Estimated by a model fitted to DFT

The first-neighbour pair formed by Sn substituting for Si and an extra C atom between lattice sites in 4H-SiC (P63mc) was studied in estimated HSE06, where its energy gain upon Sn_Si(0) + C_i(+2) → Sn_Si–C_i(+2) equals 0.07 eV.
The 1NN complex of S on the O sublattice with the Ni_Hf substitutional defect in monoclinic HfO2 was studied in estimated HSE06, where its binding energy (positive if they attract) (Ni_Hf(-3) + S_O(0) → Ni_Hf–S_O(-3)) equals 1.31 eV.
Within estimated r2SCAN, diffusing Fe interstitials with charge +3 in bixbyite Sc2O3 is found to have a diffusion barrier of 1.53 eV.
Within ML-predicted HSE06, Cl occupying one O site paired with an empty O lattice site at nearest-neighbour distance in HfSiO4 (I41/amd) (remark: shallow levels aren't counted) is found to have a ε(-1/-2) above the valence band maximum of 6.27 eV.
Within estimated r2SCAN, Lu migration by the interstitial mechanism in TiO2 (I41/amd) (anatase, charge +3) is found to have a migration energy of 1.47 eV.
The nearest-neighbour pair of As occupying one In site and a single Hf atom replacing In in bixbyite In2O3 was studied in ML-estimated HSE06 (remark: shallow levels aren't counted), where its +3/+1 level relative to the VBM equals 1.93 eV.
One Si atom in an interstitial position immediately neighbouring N occupying one Si site in silicon was studied in surrogate HSE06, where its binding energy at E_F = the valence band's top equals 2.43 eV.
Within estimated r2SCAN, migration of interstitial iodine in Al2O3 (R-3c) (corundum, charge -1) is found to have a diffusion barrier of 1.68 eV.
Within ML-HSE06, a V_Ga vacancy paired with a Be_i interstitial in β-Ga2O3 (C2/m) is found to have a charge-conserving binding energy for v_Ga(0) + Be_i(+2) → v_Ga–Be_i(+2) of 2.05 eV.
Interstitially diffusing Cu carrying total charge 0 in quartz-type GeO2 was studied in estimated r2SCAN, where its energy barrier for diffusion (excluding formation) equals 0.3 eV.
Ta migration by the interstitial mechanism in Si3N4 (P63/m) (β-phase, charge +3) was studied in ML-estimated HSE06, where its rate-limiting migration barrier equals 0.98 eV.
Within ML-r2SCAN, Mn in interstitial configuration [+2] in orthorhombic Si2N2O is found to have a migration barrier of 0.4 eV.
Within ML-HSE06, one Sn atom in place of a host Y atom next to one F atom in place of a host O atom in bixbyite Y2O3 is found to have a complex binding energy, F_O(-1) + Sn_Y(-3) → F_O–Sn_Y(-4) of 0.71 eV.
Within ML-estimated DFT-HSE06, a pair made of H in an interstitial position and vanadium in an interstitial position in baddeleyite (zirconium dioxide) (remark: shallow levels aren't counted) is found to have a trap level E_t − E_v (+/0) of 3.56 eV.
The Ca-on-Ga substitution next to an interstitial O atom in InGaZnO4 (P2/m) (an ordered alloy) was studied in ML-estimated HSE06, where its binding energy in the neutral charge state equals 1.14 eV.
Within ML-predicted HSE06, the first-neighbour pair formed by one In atom in place of a host Ga atom and the Ti_Ga substitutional defect in wurtzite GaN is found to have an energy gain upon In_Ga(0) + Ti_Ga(+1) → In_Ga–Ti_Ga(+1) of 0.07 eV.
A complex of a K interstitial and an extra, interstitial K atom in quartz (SiO2) (P3221) was studied in estimated HSE06 (remark: shallow levels aren't counted), where its transition level for +2/0 relative to the VBM equals 5.05 eV.
Within ML-estimated r2SCAN, Be atom at an interstitial site carrying total charge +2 in ZnS (zinc-blende) is found to have a long-range migration barrier of 0.8 eV.
Within ML-estimated HSE06, Sb(i) carrying total charge +5 in YF3 (Pnma) (orthorhombic) is found to have an activation energy for migration of 2.35 eV.
Within estimated HSE06, the Hf_La-Zn_La pair in hexagonal La2O3 (P-3m1) (remark: shallow levels aren't counted) is found to have a transition level above valence band (-2/-3) of 5.09 eV.
Within estimated HSE06, one C atom in place of a host O atom in the first coordination shell of one Ca atom in place of a host Sn atom in rutile SnO2 (P42/mnm) (remark: shallow levels aren't counted) is found to have a E_C − ε(+2/0) of 0.39 eV.
Ge substituting for Al adjacent to one C atom in place of a host Al atom in wurtzite AlN was studied in ML-predicted HSE06, where its binding energy in the neutral charge state equals 2.18 eV.
Within ML-predicted HSE06, a single W atom replacing Mo and Ga at a site normally held by S on neighbouring sites in 2H-MoS2 (P63/mmc) (remark: shallow levels aren't counted) is found to have a charge transition level (+1/0) below the conduction band minimum of 1.18 eV.
A Ge atom occupying a Sn site next to a missing Sn atom in litharge-type SnO was studied in ML-HSE06, where its energy lowering upon pairing, Ge_Sn(0) + v_Sn(-2) + 2 h⁺ → Ge_Sn–v_Sn(0) equals 0.32 eV.